ML-r2SCAN+rVV10 predicts that MgMo3Bi4 in P-1 has a ΔE<sub>f</sub> of 0.06 eV/atom.